{"formula": "film of SrH2 (011) (Pnma) on GeO2 (10-11) (P3_121)", "xc": "ML-r²SCAN+rVV10 with HSE06 band edges", "valence band offset of the film with respect to the substrate [eV]": 2.73}
{"formula": "film of Zn2SnO4 (010) (Imma) [spinel (110)] on K3P (10-11) (P6_3/mmc), fit 2", "xc": "ML-r²SCAN+rVV10 with HSE06 band edges", "valence band offset of the film with respect to the substrate [eV]": -2.16}
{"formula": "P42/nmc ZrO2(100) on C2/m Ga2O3(100)", "xc": "ML-r²SCAN+rVV10 with HSE06 band edges", "valence band offset of the film with respect to the substrate [eV]": 0.16}
{"formula": "R-3m RbLaO2(10-14) on R-3m B6O(0001)", "xc": "ML-r²SCAN+rVV10 with HSE06 band edges", "valence band offset of the film with respect to the substrate [eV]": 0.45}
{"formula": "film of La2O3 (0001) (P-3m1) on TiO2 (112) (I4_1/amd)", "xc": "ML-r²SCAN+rVV10 with HSE06 band edges", "valence band offset of the film with respect to the substrate [eV]": 0.49}
{"formula": "film of K3P (10-10) (P6_3/mmc) on CaZn2P2 (0001) (P-3m1)", "xc": "ML-r²SCAN+rVV10 with HSE06 band edges", "valence band offset of the film with respect to the substrate [eV]": 0.23}
{"formula": "film of SrTiO3 (110) (Pm-3m) on SbI3 (0001) (R-3)", "xc": "ML-r²SCAN+rVV10 with HSE06 band edges", "valence band offset of the film with respect to the substrate [eV]": -0.74}
{"formula": "film of YCuS2 (001) (Pnma) on CuI (0001)A (P6_3mc)", "xc": "ML-r²SCAN+rVV10 with HSE06 band edges", "valence band offset of the film with respect to the substrate [eV]": -0.99}
{"formula": "film of ZrSe3 (001) (P2_1/m) on HfSe2 (0001) (P-3m1)", "xc": "ML-r²SCAN+rVV10 with HSE06 band edges", "valence band offset of the film with respect to the substrate [eV]": 0.02}
{"formula": "film of GaSe (0001) (P-6m2) on Tm2O2S (0001) (P-3m1), fit 2", "xc": "ML-r²SCAN+rVV10 with HSE06 band edges", "remark": "4f levels left out", "valence band offset of the film with respect to the substrate [eV]": 0.31}
{"formula": "film of KPrTe2 (0001) (R-3m) on InSb (111)A (F-43m)", "xc": "ML-r²SCAN+rVV10 with HSE06 band edges", "remark": "4f levels left out", "valence band offset of the film with respect to the substrate [eV]": 0.06}
{"formula": "P2/c InNbO4(110) on F-43m CdTe(100), fit 2", "xc": "ML-r²SCAN+rVV10 with HSE06 band edges", "valence band offset of the film with respect to the substrate [eV]": -2.98}
{"formula": "P-3m1 Tm2O2S(0001) on I-42d CuBS2(101)", "xc": "ML-r²SCAN+rVV10 with HSE06 band edges", "remark": "4f levels left out", "valence band offset of the film with respect to the substrate [eV]": -1.19}
{"formula": "Fm-3m CaSe(100) on I4/mcm BaTe2(112)", "xc": "ML-r²SCAN+rVV10 with HSE06 band edges", "valence band offset of the film with respect to the substrate [eV]": -1.14}
{"formula": "P42/mnm CoF2(100) on Fm-3m HfO2(110)", "xc": "ML-r²SCAN+rVV10 with HSE06 band edges", "valence band offset of the film with respect to the substrate [eV]": 0.36}
{"formula": "film of MoSe2 (0001) (P6_3/mmc) on Sn2Sb2Te5 (0001) (P-3m1)", "xc": "ML-r²SCAN+rVV10 with HSE06 band edges", "valence band offset of the film with respect to the substrate [eV]": -0.62}